# Output of a DFT surrogate for materials that may not exist

[ML-r2SCAN shifted to the HSE06 gap] MgAl2ZrN4 (P-3m1): predicted onset above band gap = 1.19 eV